Machine-learning estimates (not first-principles results)

YCoAl (P-62m), Co–Y antisite pair, charge: 0
functional: ML-DFT-r2SCAN
defect formation energy E_form of a closely spaced antisite pair: 2.8 eV

NiRhPd6 (P4/mmm), Rh and Pd on each other's sites, charge: 0
functional: ML-DFT-r2SCAN
defect formation energy E_form of a closely spaced antisite pair: 0.0 eV

Hf3Hg2B5 (P-3m1), B–Hg antisite pair, charge: 0
functional: ML-DFT-r2SCAN
defect formation energy E_form of a closely spaced antisite pair: 4.1 eV

Cr3GaCN (P-3m1), Ga–Cr antisite pair, charge: 0
functional: ML-DFT-r2SCAN
defect formation energy E_form of a closely spaced antisite pair: 2.3 eV

Ba4Ag2Sn3Au5 (P1), Au–Ba antisite pair, charge: 0
functional: ML-DFT-r2SCAN
defect formation energy E_form of a closely spaced antisite pair: 2.1 eV

Rb2CdSnTe4 (I-42m), Cd and Rb on each other's sites, charge: 0
functional: ML-DFT-r2SCAN
defect formation energy E_form of a closely spaced antisite pair: 1.9 eV

LaZrGa3 (Cmcm), Ga–Zr antisite pair, charge: 0
functional: ML-DFT-r2SCAN
defect formation energy E_form of a closely spaced antisite pair: 2.6 eV

Ir2Sn3 (P-3m1), Sn–Ir antisite pair, charge: 0
functional: ML-DFT-r2SCAN
defect formation energy E_form of a closely spaced antisite pair: 2.5 eV

FeGa3 (P42/mnm), Ga–Fe antisite pair, charge: 0
functional: ML-DFT-r2SCAN
defect formation energy E_form of a closely spaced antisite pair: 3.4 eV

La2Pd2O7 (Fd-3m), La–Pd antisite pair, charge: 0
functional: ML-DFT-r2SCAN
defect formation energy E_form of a closely spaced antisite pair: 3.5 eV

Sc2CoO6 (Pbam), Co and Sc on each other's sites, charge: 0
functional: ML-DFT-r2SCAN
defect formation energy E_form of a closely spaced antisite pair: 1.3 eV

Mn2Tl2Cd3NiTe6 (P21), Mn–Ni antisite pair, charge: 0
functional: ML-r2SCAN+rVV10
defect formation energy E_form of a closely spaced antisite pair: 0.2 eV

PrIr2Zn2 (P4/mmm), Ir–Zn antisite pair, charge: 0
functional: ML-DFT-r2SCAN
defect formation energy E_form of a closely spaced antisite pair: 0.9 eV

Ba2Al12La7 (P-6), Al–La antisite pair, charge: 0
functional: ML-DFT-r2SCAN
defect formation energy E_form of a closely spaced antisite pair: 1.7 eV

La6Ga2C (P21/c), La–Ga antisite pair, charge: 0
functional: ML-DFT-r2SCAN
defect formation energy E_form of a closely spaced antisite pair: 2.3 eV

AgSb8Os7S8 (Amm2), Os–Sb antisite pair, charge: 0
functional: ML-DFT-r2SCAN
defect formation energy E_form of a closely spaced antisite pair: 4.1 eV